Properties predicted by machine learning for materials that may not exist

Calculations on amorphous As64Al20La16 oxynitride with 40% N with ML-hybrid DFT (HSE06) (remark: a learned potential made the glass) yield an estimated gap with tail states of 3.54 eV.
With ML-hybrid DFT (HSE06), we obtain for a-Si0.49Y0.43Ta0.08Ox (remark: a learned potential made the glass) an estimated gap with tail states of 5.48 eV.
Calculations on a-Si–As–Te–Se (19 at.% Si, 28 at.% As, 47 at.% Te and 6 at.% Se) with ML-r2SCAN+D3 (remark: a learned potential made the glass) yield an estimated bandgap without tail states of 1.26 eV.
With ML-hybrid DFT (HSE06), we obtain for a-Al–Ge–Se–S (8 at.% Al, 11 at.% Ge, 61 at.% Se and 20 at.% S) (remark: a learned potential made the glass) an estimated bandgap without tail states of 2.34 eV.
With ML-hybrid DFT (HSE06), we obtain for amorphous Al49Y39B12 oxide (remark: a learned potential made the glass) an estimated gap with tail states of 5.31 eV.
With ML-DFT (r2SCAN), we obtain for a-Al0.49La0.29Ta0.22Ox (remark: a learned potential made the glass) an estimated gap with tail states of 4.14 eV.
With ML-hybrid DFT (HSE06), we obtain for amorphous Si49Pt45Ti6 oxide (remark: a learned potential made the glass) an estimated gap with tail states of 4.21 eV.
Calculations on amorphous Mg oxynitride with 32% N with ML-hybrid DFT (HSE06) (remark: a learned potential made the glass) yield an estimated gap with tail states of 2.76 eV.